# Output of a DFT surrogate for possibly hypothetical materials

When GaAs(110) grown on Mg₃BN₃(101̄0) is calculated with ML-r2SCAN+rVV10, the dipole potential step across the interface is 1.31 eV.